Estimated by a model fitted to DFT

* SrHfO3 (001) (Pnma)/ScNbO4 (010) (P2/c): ML-predicted r2SCAN+rVV10 work of interfacial separation 1.33 J/m^2
* LaYO3 (110) (Pnma)/ZnSiAs2 (100) (I-42d): ML-predicted r2SCAN+rVV10 work of interfacial separation 1.01 J/m^2
* Ta2B (001) (I4/mcm)/Th (100) (Fm-3m): ML-predicted r2SCAN+rVV10 work of interfacial separation 3.23 J/m^2
* BaMg2As2 (0001) (P-3m1)/CaWO4 (001) (I4_1/a): ML-predicted r2SCAN+rVV10 work of interfacial separation 0.88 J/m^2
* P63/mcm Hf5Si3(10-10) on Pbca ZnSb(100): ML-predicted r2SCAN+rVV10 (remark: this method failed a lab check: work of separation) work of interfacial separation 2.46 J/m^2
* HfGe2 (010) (Cmcm)/Zr2Se (100) (Pnnm): ML-predicted r2SCAN+rVV10 work of interfacial separation 2.35 J/m^2
* In2Si2O7 (010) (C2/m)/CuSbS2 (001) (Pnma): ML-predicted r2SCAN+rVV10 work of interfacial separation 0.89 J/m^2
* YZn (100) (Pm-3m)/ScAlN2 (110) (Pmc2_1) [wurtzite (10-10)]: ML-predicted r2SCAN+rVV10 (remark: this method failed a lab check: work of separation) work of interfacial separation 1.87 J/m^2
* YSi (111) (Cmcm)/ZnAl2O4 (110) (Fd-3m): ML-predicted r2SCAN+rVV10 (remark: this method failed a lab check: work of separation) work of interfacial separation 1.67 J/m^2
* Sb2Te2Se (0001) (R-3m)/InP (111)A (F-43m): ML-predicted r2SCAN+rVV10 work of interfacial separation 0.32 J/m^2
* Hf (0001) (P6_3/mmc)/Ti3AlN (110) (Pm-3m): ML-predicted r2SCAN+rVV10 work of interfacial separation 3.85 J/m^2
* Ti3AlC (110) (Pm-3m)/Ir (100) (Fm-3m): ML-predicted r2SCAN+rVV10 work of interfacial separation 6.18 J/m^2
* Ta2GaC (0001) (P6_3/mmc)/LaVO4 (010) (P2_1/c): ML-predicted r2SCAN+rVV10 (remark: this method failed a lab check: work of separation) work of interfacial separation 1.94 J/m^2
* Al (111) on top of aluminium diboride-structured YB2 (10−11): ML-predicted r2SCAN+rVV10 (remark: this method has passed no lab check, and failed one on pairs that react) work of separation (WoS) 2.36 J/m^2
* Cmcm TlI(001) on Fm-3m CdO(100): ML-predicted r2SCAN+rVV10 work of interfacial separation 0.51 J/m^2
* Ni3S2 (10-11) (R32)/NbPd3 (001) (I4/mmm): ML-predicted r2SCAN+rVV10 work of interfacial separation 3.24 J/m^2
* Rh (111) (Fm-3m)/Li3Sb (100) (Fm-3m): ML-predicted r2SCAN+rVV10 (remark: this method failed a lab check: work of separation) work of interfacial separation 2.32 J/m^2
* P4/mmm CoPt(101) on I-42d CuGaS2(101): ML-predicted r2SCAN+rVV10 (remark: this method failed a lab check: work of separation) work of interfacial separation 1.52 J/m^2
* Pt (111) on top of CuAl2-structured W2B (101): ML-predicted r2SCAN+rVV10 (remark: this method has passed no lab check, and failed one on pairs that react) work of separation (WoS) 5.25 J/m^2
* Pm-3m SrMg(110) on I4/mcm Mo5Si3(110): ML-predicted r2SCAN+rVV10 work of interfacial separation 2.17 J/m^2
* BAs (111)A (F-43m)/CaIn2P2 (0001) (P6_3/mmc): ML-predicted r2SCAN+rVV10 work of interfacial separation 1.4 J/m^2
* PdSb2 (100) (Pa-3)/NbN (100) (Fm-3m): ML-predicted r2SCAN+rVV10 work of interfacial separation 1.47 J/m^2
* Au(001) on AlF3(11−20) (rhombohedral trifluoride structure): ML-predicted r2SCAN+rVV10 (remark: this method failed a lab check: a work of adhesion's change between two substrates) work of separation (WoS) 0.29 J/m^2
* InGaSb2 (112) (P-4m2) [zincblende (110)]/PbSe (100) (Fm-3m): ML-predicted r2SCAN+rVV10 work of interfacial separation 0.38 J/m^2
* MoP2 (010) (Cmc2_1)/TiRe (110) (Pm-3m): ML-predicted r2SCAN+rVV10 work of interfacial separation 3.6 J/m^2
* Ca (111) on top of antifluorite-structured Na2O (111): ML-predicted r2SCAN+rVV10 (remark: this method failed a lab check: a work of adhesion's change between two substrates) work of separation (WoS) 0.43 J/m^2
* PtCoO2 (11-20) (R-3m)/TaP (101) (I4_1md): ML-predicted r2SCAN+rVV10 work of interfacial separation 2.78 J/m^2
* Fd-3m HfW2(100) on Im-3m V(100): ML-predicted r2SCAN+rVV10 work of interfacial separation 5.09 J/m^2
* Al (111) (Fm-3m)/TaN (10-10) (P-6m2): ML-predicted r2SCAN+rVV10 work of interfacial separation 1.87 J/m^2
* NbSi2 (10-10) (P6_222)/Ti (10-10) (P6_3/mmc): ML-predicted r2SCAN+rVV10 work of interfacial separation 4.93 J/m^2
* TiB (101) (Pnma)/RhTe (10-10) (P6_3/mmc): ML-predicted r2SCAN+rVV10 work of interfacial separation 3.61 J/m^2
* Pnma NdBO3(101) on F-43m BeS(100): ML-predicted r2SCAN+rVV10 work of interfacial separation 1.48 J/m^2